{"formula": "monoclinic Ti2NdAgO6", "sg": "P2_1", "xc": "ML-r2SCAN", "average electron effective mass [m_e]": 1.74}
{"formula": "orthorhombic ScOCl", "sg": "Pmmn", "case": "F-for-O substitution", "xc": "ML-r2SCAN+rVV10 with HSE06 band edges", "remark": "further charges may be stable", "(0/+) thermodynamic transition level above the valence band edge [eV]": 5.03}
{"formula": "P4/nmm BiOI(001) on P4/mmm TiAl(110), fit 2", "xc": "ML-r2SCAN+rVV10", "remark": "this method failed a lab check", "work of separation (WoS) [J m-2]": 0.59}
{"formula": "amorphous Si71La15K14 oxide", "xc": "ML-r2SCAN+rVV10", "remark": "a learned potential made the glass", "ΔE_form [eV/atom]": -3.07}
{"formula": "tetragonal Cd2ZnBeSe4", "sg": "P4_12_12", "case": "native Cd interstitial, optimal growth conditions for forming the defect", "xc": "ML-r2SCAN with HSE06 band edges", "remark": "further charges may be stable", "formation energy (EF = Eg/2) [eV]": 1.59}
{"formula": "amorphous Si65In31B4 oxide", "xc": "ML-r2SCAN", "remark": "a learned potential made the glass", "εs": 6.72}
{"formula": "tetragonal Ta3Ba2AsS3O9", "sg": "P4/m", "case": "Ba vacancy diffusion, ion charge: 2, path: the easiest", "xc": "ML-r2SCAN on a learned potential's paths", "activation energy for migration [eV]": 2.09}
{"formula": "monoclinic MgK4P14", "sg": "P2/c", "case": "temperature: 300", "xc": "ML-r2SCAN", "directionally averaged lattice thermal conductivity κl at room temperature for a monoisotopic composition (Peierls–Boltzmann equation, r2SCAN) [W/mK]": 0.37}